Formula  Symmetry  Method  Cohesive energy per atom [eV per atom]
Ti5Co2ZnC5  P4/mmm, tetragonal  ML-r2SCAN  6.27
Ti4Ni2Zn5  P2/m  ML-r2SCAN  3.48